Output of a DFT surrogate for possibly hypothetical materials (not first-principles results).

(010)-oriented Mo₂WN surface (space group C2/m, no. 12); ML-DFT (r2SCAN); surface energy γ: 2.69 J m⁻²
(10-1)-oriented Hf₃Al₁₈PW₄ surface (space group Cm, no. 8); ML-DFT (r2SCAN); surface energy γ: 1.71 J m⁻²
(100)-oriented In₄ZnSb₄Te surface (space group Pna2₁, no. 33); ML-r2SCAN+rVV10; surface energy γ: 0.48 J m⁻²
(11-2)-oriented Ir₆CrV₃ surface (space group P2₁/m, no. 11); ML-DFT (r2SCAN); surface energy γ: 2.60 J m⁻²
(1-10)-oriented Mo₂O₈Te surface (space group P-1, no. 2); ML-DFT (r2SCAN); surface energy γ: 0.30 J m⁻²
(01-1)-oriented C₉H₇BrO₂ surface (space group P1, no. 1); ML-r2SCAN+rVV10; surface energy γ: 0.12 J m⁻²
(100)-oriented ReWCaNaO₈ surface (space group I-4, no. 82); ML-DFT (r2SCAN); surface energy γ: 0.44 J m⁻²
(221)-oriented NbTiBi₅SeO₁₅ surface (space group C2, no. 5); ML-DFT (r2SCAN); surface energy γ: 0.74 J m⁻²
GaZrAsS (space group P4/nmm), (110) surface; ML-DFT (r2SCAN); surface energy γ: 0.47 J m⁻²
(010)-oriented Hg₅Ge₂Si₃N₁₀ surface (space group Pna2₁, no. 33); ML-DFT (r2SCAN); surface energy γ: 1.11 J m⁻²
(131)-oriented Ag₃Au₂ surface (space group Fdd2, no. 43); ML-r2SCAN+rVV10; surface energy γ: 1.24 J m⁻²
AgLi2AsS4 (space group I-4), (100) surface; ML-r2SCAN+rVV10; surface energy γ: 0.50 J m⁻²